Estimated by a model fitted to DFT

Crystal; Method; Remark; W_sep [J m⁻²]
Nb3Te (110) [Pm-3n]/LaSeF (0001) [P63/mmc] interface; ML-predicted r²SCAN+rVV10; this method failed a lab check: work of separation; 1.32
Co2MnSi (110) [Fm-3m]/RuSb2 (110) [Pnnm] interface; ML-predicted r²SCAN+rVV10; this method failed a lab check: work of separation; 2
NiGe (001) [Pnma]/Nb5Te4 (100) [I4/m] interface; ML-predicted r²SCAN+rVV10; -; 0.65
6H SiC(0001)B on P-3m1 ZrS2(0001); ML-predicted r²SCAN+rVV10; -; 0.72
CaF2 (110) [Fm-3m]/Bi2Al4O9 (010) [Pbam] interface; ML-predicted r²SCAN+rVV10; -; 0.48
Pd3S (111) [Cmcm]/Rh (111) [Fm-3m] interface; ML-predicted r²SCAN+rVV10; -; 3.29
F-43m NiMnSb(100) on P63/mmc InGaO3(11-20); ML-predicted r²SCAN+rVV10; this method failed a lab check: work of separation; 2.29
Ti2AlN (0001) [P63/mmc]/Bi4O7 (010) [P-1] interface; ML-predicted r²SCAN+rVV10; this method failed a lab check: work of separation; 3.8
Nb6C5 (11-1) [C2/m]/HfH2 (101) [I4/mmm] interface; ML-predicted r²SCAN+rVV10; -; 3.26
Ti2GaN (0001) [P63/mmc]/LaRh2 (111) [Fd-3m] interface; ML-predicted r²SCAN+rVV10; -; 3.19
ScB2 (10−11)–CuZn (110) interface; ML-predicted r²SCAN+rVV10; this method has passed no lab check, and failed one on pairs that react; 2.69
BaSnO3 (110) [Pm-3m]/GdAlO3 (100) [Pnma] interface; ML-predicted r²SCAN+rVV10; -; 2.06